Estimates, from a fitted model

For each compound: ML-estimated enthalpy of formation [eV/at.]; ML-estimated highest optical phonon frequency [wavenumbers]; ML-estimated atomic volume [Å³]
RbBi$_{2}$H$_{7}$ (P$\bar{1}$): 0.04 2215 18.5
TiNiGeSe$_{5}$: -0.69 319 21
BrCo: -0.48 248 22
AlCo2: -0.32 365 11.7
HfCo$_{3}$O$_{2}$: -1.50 475 11.1
CoO0.712S0.178: -1.03 550 10.8
Nb$_{0.83}$Cr$_{2.17}$: -0.02 377 13.8
Eu0.95Yb0.05O0.96 (Fm-3m): -3.17 246 17.0
InClO: -1.70 600 19.0
AsH$_{3}$O$_{4}$: -1.19 2779 10.6
CdAgF3: -1.87 417 14.2
magnesium selenate (MgSeO$_{4}$): -1.67 976 12.0
TaH$_{5}$: 0.09 2135 7.3
Li$_{2}$IrO$_{4}$: -1.41 760 10.1
Cl$_{2.1}$Br$_{0.9}$P: -0.72 502 30
V$_{3}$Re$_{7}$: -0.13 253 14.4
BiS$_{0.03}$Se$_{0.97}$I: -0.36 208 32
RbCu$_{2}$Se$_{2}$: -0.62 214 23
strontium phosphide (Sr$_{3}$P$_{2}$): -1.20 237 31
Na3TlF6 (Fd-3): -2.57 491 13.9
ScNi$_{3}$: -0.43 287 12.8
Be$_{2}$Mo: -0.32 691 10.3
Ti$_{5}$Pb$_{3}$: -0.27 267 19.9
Ca$_{2}$ZnFe$_{2}$Sn$_{2}$O$_{8}$: -2.12 685 13.0